Q: What does ML-r2SCAN+rVV10 shifted to the HSE06 gap give for RbK3Cu2As2 (C2)?
A: The predicted offset of the absorption onset above the band gap is 0.338 eV.